# Estimates from a network trained on simulations for materials that may not exist (not first-principles results)

ML-PBEsol with spin–orbit coupling run on NiIr8 [I4/mmm] finished: bulk resistivity at room temperature = 18.9 micro-ohm cm
ML-r²SCAN run on CaMnZnP [P4/nmm] finished: bulk resistivity at room temperature = 53 micro-ohm cm
ML-r²SCAN run on LaB [P31m] finished: bulk resistivity at room temperature = 58 micro-ohm cm
ML-PBEsol with spin–orbit coupling run on In4Rb [I4/mmm, #139] finished: bulk resistivity at room temperature = 25.1 micro-ohm cm
ML-r²SCAN run on Nb3S8V3 [P6_3/m, #176] finished: bulk resistivity at room temperature = 211 micro-ohm cm
ML-r²SCAN run on Nb5Ni4Si4 [I4/m, #87] finished: bulk resistivity at room temperature = 49 micro-ohm cm
ML-GGA-PBEsol run on Ni11Ir3Pd2O21 [P-6m2] finished: bulk resistivity at room temperature = 64 micro-ohm cm
ML-r²SCAN run on Ga2ScPd7Bi3 [R3m] finished: bulk resistivity at room temperature = 38.2 micro-ohm cm
ML-r²SCAN run on Ca2Ga6Si6Y [C2/m, #12] finished: bulk resistivity at room temperature = 36.9 micro-ohm cm
ML-GGA-PBEsol run on CrHf2InN2Te6 [R-3m, #166] finished: bulk resistivity at room temperature = 99 micro-ohm cm
ML-GGA-PBEsol run on AuCo3 [P6_3/mmc, #194] finished: bulk resistivity at room temperature = 4.9 micro-ohm cm
ML-r²SCAN run on Cu3Te4Zr [P-43m, #215] finished: bulk resistivity at room temperature = 73 micro-ohm cm